| formula | space group | method | result |
|---|---|---|---|
| rubidium hexatitanate | #12 | ML-HSE06 | predicted least direct gap 4.50 eV |
| ZnAuF5 | #2 | ML-r2SCAN | distance to the next conduction band 1.40 eV |
| WReC2 | R-3m | ML-r2SCAN | Curie Weiss temperature 55 K |
| Mg5Ru | #123 | ML-r2SCAN | plasmonic quality −ε1/ε2 at 633 nm 0.52 |
| Cu13Ta4Ag2WS20 | P-42m | ML-r2SCAN+rVV10 | volume 21.0 Å³ per atom |
| Mg8B12SeSO24 | #163 | ML-r2SCAN | ionic permittivity 4.9 |
| La4Zr2Te3AsP2 | #157 | ML-r2SCAN | Debye temperature 282 K |
| Fe2CrAlO6 | #146 | ML-r2SCAN+U | lead of parallel spins over the best other order -119 meV per magnetic atom |
| MnPdO4 | #65 | ML-r2SCAN+U | largest atomic moment 2.65 μB |
| V3Ru2Rh | #123 | ML-r2SCAN | interband ε2 (1 eV) 40.8 |
| Zr2TiOs3O12 | #88 | ML-r2SCAN+U | largest spin moment within a sphere 0.94 μB |
| Y2Zr2CBi2 | I4/mmm | ML-r2SCAN | Debye temperature 248 K |